Every entry in this file is a machine-learned estimate of what the listed functional would return, not a calculated or measured result. Some random noise has been added.

Checked the ML-predicted HSE06 hybrid DFT pair binding strength (energy by which the neutral pair lies below its separate neutral constituents) for a complex of an added oxygen atom on top of the layer and aluminum on the Mo sublattice at nearest-neighbour separation in monolayer MoSe$_{2}$ and got about 1.8 eV.
For the $\mathrm{Li_{i}}$-$\mathrm{Bi_{Ti}}$ associate in rutile (titanium dioxide), we find the ML-predicted HSE06 hybrid DFT binding energy (positive if they attract) (between neutral defects) to be 0.5 eV.
The ML-predicted HSE06 hybrid DFT number for the pair binding energy (positive means attraction) for neutral pair from neutral constituents of a complex of an interstitial hafnium atom and an interstitial carbon atom (Hfᵢ–Cᵢ) in rock-salt MgO is 6.8 eV.
Within the ML-predicted HSE06 hybrid DFT approximation, the complex binding energy (energy cost of separating the pair) for neutral pair from neutral constituents for the (Sb_O + Cᵢ) complex in alpha-quartz silicon(IV) oxide takes the value about 2.2 eV.
In the case of a pair made of substitutional bromine on the oxygen site and substitutional molybdenum on the aluminum site in corundum (Al2O3), the Eb for neutral defects (positive = bound) from ML-predicted HSE06 hybrid DFT is 0.6 eV.
The table lists the ML-predicted HSE06 hybrid DFT E_bind (neutral defects, positive means attraction) for calcium on the zinc site complexed with interstitial boron (Ca(Zn)–B(i)) in InGaZnO4 (P2/m, No. 10, ordered mixed crystal) as about 0.5 eV.
Density functional theory with ML-predicted HSE06 hybrid DFT puts the binding energy (positive if they attract) (between neutral defects) for Cr_i–Fe_i in zincblende CdTe at about 3.1 eV.
We consider the Li<sub>Al</sub>-Sb<sub>As</sub> complex in zinc blende AlAs, for which the ML-predicted HSE06 hybrid DFT binding energy (positive means attraction) for neutral defects is 0.24 eV.
Property: binding energy E_b (energy released on pairing) for neutral pair from neutral constituents; system: Nb on N's site next to interstitial vanadium in Si2N2O (Cmc21); ML-predicted HSE06 hybrid DFT value: 0.5 eV.
As for Si on O's site next to interstitial Ti in cubic Y2O3 (Ia-3), the complex binding energy (neutral pair from neutral constituents, positive means attraction) with ML-predicted HSE06 hybrid DFT comes out at 3.60 eV.
For the complex binding energy for neutral defects (energy cost of separating the pair) for C on O's site next to Cd on Zr's site in ZrSiO4 (I41/amd), the ML-predicted HSE06 hybrid DFT value is 2.65 eV.
For the $\mathrm{O_{As}}$–$\mathrm{W_{i}}$ pair in zinc blende boron monoarsenide, the ML-predicted HSE06 hybrid DFT binding energy E$_b$ (positive = bound) for neutral defects is 3.17 eV.
The binding energy (positive if they attract) (between neutral defects) that ML-predicted HSE06 hybrid DFT assigns to a nearest-neighbor Al_{Ga}–Te_{O} pair in beta-Ga2O3 is 0.0 eV.
What does ML-predicted HSE06 hybrid DFT give for the binding energy (neutral pair relative to its separate neutral parts, positive if bound) of substitutional gold on the Te site with one platinum atom in place of a host Te atom as its nearest neighbour in monolayer MoTe$_{2}$? about 1.11 eV.
